Estimated by a model fitted to DFT

Pb(111) on LaInO3(100) (orthorhombic perovskite structure) by ML-estimated r²SCAN+rVV10 (remark: this method failed a lab check: a work of adhesion's change between two substrates) → work of separation (WoS) 0.8 J m-2
C49 ZrSi2(010) covered by fcc Cu(100) by ML-estimated r²SCAN+rVV10 → work of interfacial separation 4.2 J m-2
foordite SnNb2O6(100) covered by cubic Ni3Ge(111) by ML-estimated r²SCAN+rVV10 (remark: this method failed a lab check: work of separation) → work of interfacial separation 0.9 J m-2
cubic ZrC(100) covered by hexagonal Cr2AlC(0001) by ML-estimated r²SCAN+rVV10 → work of interfacial separation 3.7 J m-2
β-PbF2(110) covered by rhombohedral Ba2BiSbO6(10-14) by ML-estimated r²SCAN+rVV10 → work of interfacial separation 0.7 J m-2
V(110) on C-ended WC(0001) (tungsten carbide structure) by ML-estimated r²SCAN+rVV10 (remark: this method has passed no lab check, and failed one on pairs that react) → work of separation (WoS) 9.4 J m-2
trigonal CaMg2Sb2(0001) covered by rock-salt CdO(100) by ML-estimated r²SCAN+rVV10 → work of interfacial separation 1.1 J m-2
orthorhombic AlGaN2(100) [wurtzite (11-20)] covered by orthorhombic Pd3B(001) by ML-estimated r²SCAN+rVV10 (remark: this method failed a lab check: work of separation) → work of interfacial separation 2.4 J m-2
cubic SrMg(100) covered by cubic LaZn(110) by ML-estimated r²SCAN+rVV10 → work of interfacial separation 1.5 J m-2
orthorhombic TiSi(110) covered by CsCl-type TbZn(100) by ML-estimated r²SCAN+rVV10 → work of interfacial separation 3 J m-2
Pnma CaSnO3(001) on P-4m2 Ga2AsP(112) [zincblende (110)] by ML-estimated r²SCAN+rVV10 → work of interfacial separation 1.4 J m-2
cubic Nb3Sn(100) covered by cubic VH2(110) by ML-estimated r²SCAN+rVV10 → work of interfacial separation 3.3 J m-2
monoclinic ZnSiO3(100) covered by hexagonal Ta3AlC2(0001) by ML-estimated r²SCAN+rVV10 (remark: this method failed a lab check: work of separation) → work of interfacial separation 2.5 J m-2
orthorhombic ScGe2(021) covered by hexagonal Hf5Si3(10-11) by ML-estimated r²SCAN+rVV10 → work of interfacial separation 3 J m-2
interface between Au(111) and graphite-type C(0001) by ML-estimated r²SCAN+rVV10 (remark: this method failed its lab check) → work of separation (WoS) 0.5 J m-2
orthorhombic BaTiO3(010) covered by orthorhombic Sr3GeO(100) by ML-estimated r²SCAN+rVV10 → work of interfacial separation 1 J m-2
C15 YRh2(100) covered by cubic PdCu3(100) by ML-estimated r²SCAN+rVV10 → work of interfacial separation 3.6 J m-2
rhombohedral RbHoO2(10-14) covered by tetragonal TeO2(100) by ML-estimated r²SCAN+rVV10 → work of interfacial separation 1 J m-2
orthorhombic Sr3GeO(100) covered by cubic BaMoO3(110) by ML-estimated r²SCAN+rVV10 (remark: this method failed a lab check: work of separation) → work of interfacial separation 1 J m-2
I-43m Pd16S7(110) on F-43m ZnTe(110) by ML-estimated r²SCAN+rVV10 (remark: this method failed a lab check: work of separation) → work of interfacial separation 1.3 J m-2
tetragonal Hf3Si2(100) covered by 1T-PdTe2(0001) by ML-estimated r²SCAN+rVV10 → work of interfacial separation 2.4 J m-2
Ruddlesden-Popper Ca3Ti2O7(100) covered by tetragonal CaMoO4(001) by ML-estimated r²SCAN+rVV10 → work of interfacial separation 1.2 J m-2
cubic TbHg(110) covered by marcasite-type NiSb2(110) by ML-estimated r²SCAN+rVV10 → work of interfacial separation 2.3 J m-2
monoclinic CoGe(001) covered by fcc Pb(111) by ML-estimated r²SCAN+rVV10 → work of interfacial separation 2.3 J m-2
Fm-3m NbC(100) on Pnma TiSi(001) by ML-estimated r²SCAN+rVV10 → work of interfacial separation 2.2 J m-2
orthorhombic Te2SO7(010) covered by tetragonal ZnF2(101) by ML-estimated r²SCAN+rVV10 → work of interfacial separation 0.3 J m-2
rock-salt LiI(110) covered by tetragonal InGaAs2(100) [zincblende (110)] by ML-estimated r²SCAN+rVV10 → work of interfacial separation 0.6 J m-2
orthorhombic Ca3SiO(110) covered by fluorite-type NiSi2(111) by ML-estimated r²SCAN+rVV10 (remark: this method failed a lab check: work of separation) → work of interfacial separation 1.8 J m-2
tetragonal SnF4(001) covered by rhombohedral KHoS2(0001) by ML-estimated r²SCAN+rVV10 → work of interfacial separation 0.3 J m-2
cubic ZrRh3(100) covered by cubic ScPd3(111) by ML-estimated r²SCAN+rVV10 → work of interfacial separation 3.8 J m-2
cubic K2O(111) covered by B2 ErMg(111) by ML-estimated r²SCAN+rVV10 (remark: this method failed a lab check: work of separation) → work of interfacial separation 1 J m-2
Fd-3m NdPt2(100) on I-42d MgSiAs2(101) by ML-estimated r²SCAN+rVV10 (remark: this method failed a lab check: work of separation) → work of interfacial separation 2.3 J m-2